Estimated by a model fitted to DFT

| compound | space group | system | method | remark | result |
|---|---|---|---|---|---|
| beta-Ga2O3 | C2/m | S on O's site next to interstitial N | ML-predicted HSE06 | shallow levels aren't counted | E(0/-1) − E_VBM 2.76 eV |
| wurtzite GaN | P63mc | interstitial N next to interstitial vanadium (V, which isn't a vacancy) | ML-predicted DFT-HSE06 | - | binding energy (positive if they attract) (N_i(0) + vanadium_i(+1) → N_i–vanadium_i(+1)) 2.24 eV |
| fcc Ag | - | As on the Ag site paired with a Ag vacancy | ML-estimated r2SCAN | - | hopping barrier for long-range diffusion 0.53 eV |
| rutile SnO2 | P42/mnm | nearest-neighbour configuration of the W_Sn substitutional defect and a single N interstitial | estimated HSE06 | - | energy lowering upon pairing, W_Sn(+1) + N_i(-1) → W_Sn–N_i(0) 1.43 eV |
| wurtzite AlN | - | interstitial Na next to interstitial Ni | estimated HSE06 | shallow levels aren't counted | (+2/+1) level measured from the valence band maximum 1.98 eV |
| germanium | - | 1NN complex of C substituting for Ge with Sb on the Ge sublattice | estimated HSE06 | - | binding energy, neutral complex from neutral partners 0.06 eV |
| hexagonal La2O3 | - | nearest-neighbor pair of a Ca_La substitution and C in place of one La atom | ML-predicted HSE06 | shallow levels aren't counted | -4/-6 level, VBM-referenced 4.5 eV |
| Au | - | Zn on Au moving with a neighbouring V_Au, fcc | ML-predicted r2SCAN | - | hopping barrier for long-range diffusion 0.7 eV |
| zinc blende Si₀.₅Ge₀.₅ | F4̄3m, No. 216 | pair made of a tin-for-germanium substitution and a vanadium-for-silicon substitution, ordered alloy | ML-predicted HSE06 hybrid DFT | shallow levels aren't counted | (0/-1) CTL above the VBM 0.68 eV |
| baddeleyite-type HfO2 | - | Li_i-Ni_i pair | ML-predicted HSE06 | - | binding energy (positive if they attract) (between neutral defects) 0.63 eV |
| theta-Al2O3 | C2/m | Sb_Al-Zn_Al pair | surrogate HSE06 | shallow levels aren't counted | +1/-1 ionization level above the VBM 4.28 eV |
| zinc-blende ZnTe | - | single Te vacancy and Sn substituting for Zn on neighbouring sites | ML-predicted HSE06 | shallow levels aren't counted | charge transition level (+2/0) below the conduction band minimum 1.23 eV |
| ceria (CeO2) | Fm-3m | interstitial F next to a Li_i interstitial | estimated HSE06 | - | binding energy of the neutral pair 3.05 eV |
| β-Si3N4 | - | complex of Cd substituting for Si and In replacing a Si atom | ML-predicted HSE06 | - | equilibrium binding energy at the conduction band's bottom -1.26 eV |
| InGaZnO4 | P2/m | nearest-neighbor pair of tin in place of one gallium atom and beryllium substituting for zinc, an ordered alloy | surrogate HSE06 | - | binding energy (positive if they attract) (between neutral defects) 0.11 eV |
| α-quartz SiO2 | - | Na on Si's site next to interstitial Fe | surrogate HSE06 | shallow levels aren't counted | (-1/-2) level measured from the valence band maximum 4.36 eV |
| rhombohedral LaAlO3 | - | complex of an I atom occupying an O site and N in place of one O atom | estimated HSE06 | shallow levels aren't counted | charge transition level (+1/0) below the conduction band minimum 3.37 eV |
| c-Si | - | Co interstitial next to a Cr atom at an interstitial site | estimated HSE06 | shallow levels aren't counted | transition level above valence band (+1/0) 1.14 eV |
| tetragonal SrTiO3 | - | O monovacancy and W at a site normally held by Sr side by side | surrogate HSE06 | - | defect-pair binding energy for W_Sr(+4) + v_O(+2) → W_Sr–v_O(+6) 0.01 eV |
| zinc-blende GaP | F-43m | Zr_Ga-Cl_i pair | ML-HSE06 | shallow levels aren't counted | transition level below conduction band (+2/+1) 1.51 eV |
| zinc-blende ZnS | - | Ge on interstitial sites in charge state +4 | surrogate HSE06 | - | diffusion barrier 1.92 eV |
| bixbyite In2O3 | - | Te at an O site paired with an Y_In substitution | ML-predicted HSE06 | - | binding energy, neutral complex from neutral partners -0.02 eV |
| wurtzite BeO | - | interstitial Cu atom and interstitial F on neighbouring sites | surrogate HSE06 | - | pair binding energy for a Fermi level at the conduction band's bottom 0.01 eV |
| zircon-type HfSiO4 | - | In at a site normally held by Hf next to the Ga_Hf substitutional defect | ML-HSE06 | - | binding energy of the pair in charge state 0 0.58 eV |
| monoclinic ZrO2 | P21/c | substitutional Al on the Zr site and a single Co interstitial side by side | surrogate HSE06 | shallow levels aren't counted | 0/-1 thermodynamic level (from VBM) 4.14 eV |
| c-BAs | - | Ge-on-B substitution paired with the Ca_B substitutional defect at nearest-neighbour distance | ML-estimated HSE06 | shallow levels aren't counted | thermodynamic charge transition level (+2/+1) from the valence band 0.02 eV |
| zinc-blende GaAs | - | single Y atom replacing Ga paired with substitutional Fe on the Ga site at nearest-neighbour distance | ML-predicted HSE06 | - | binding energy associated with Fe_Ga(-1) + Y_Ga(0) → Fe_Ga–Y_Ga(-1) 0.08 eV |
| wurtzite ZnO | - | complex of a B atom occupying a Zn site and Ga replacing a Zn atom | surrogate HSE06 | - | binding energy (positive if they attract) (between neutral defects) -0.47 eV |
| 4H-SiC | - | K on C's site next to Sc on Si's site | ML-estimated HSE06 | - | neutral-state association energy 2.5 eV |
| zinc-blende ZnSe | - | diffusing C interstitials in the 0 charge state | ML-estimated r2SCAN | - | long-range migration barrier 0.94 eV |
| HfZrO4 | Pc | Mn substituting for Zr paired with a H interstitial, an ordered alloy | surrogate HSE06 | shallow levels aren't counted | distance of the +3/+2 level below the conduction band 5.08 eV |
| h-BN | P63/mmc | Al_B-Fe_i pair | ML-estimated HSE06 | shallow levels aren't counted | +2/+1 level relative to the VBM 0.83 eV |